Estimates, from a fitted model

Columns: ML-estimated rigidity modulus [GPa]; ML-estimated bulk modulus [GPa]
H27K2N8P3 is 7.2 11
Cl3KZn (space group #221) is 15.6 32
Cr2NbO8V is 77 120
InNaO8Se2 is 22.0 36
CdGe0.9Si0.1As2 is 29.8 70
Ti2Zr is 36.1 100
Cl11KZnZr2 is 8.4 15
ClCsO2 is 7.3 17
Ba0.92Ni4Sb3.74Sn8.26 is 39.9 80
NiO7P2Sn is 41.5 63
BaLu2O4 is 67 130
Cs2LiO4P is 15.8 36
Al0.99Sc0.01HO2 is 128 150
Pr2Zr3 is 23.4 56
LaTa3Se9 (space group C2/c) is 27.6 60
In0.82Sn0.18 is 6.6 42
EuNd5O10Zn is 57 140
Ge2As2S is 20.7 33
O0.94Hg0.06 is 7.4 13
F6Li2Sn is 31.0 46
YbMo2 is 45.7 150
Fe2Te (space group #227) is 25.0 67
Gd6O15W2 is 68 140
ScAsO4 is 75 170
BSTi2 is 110 160
F11INi3 is 26.9 42
ClNa3O4Se is 15.9 32
CNi2Si is 88 190
BaH2S2 is 10.4 21
Mg1.4Zn0.6Si0.49Ge0.5Sb0.01 is 47.6 58
AlAuS2 is 27.7 77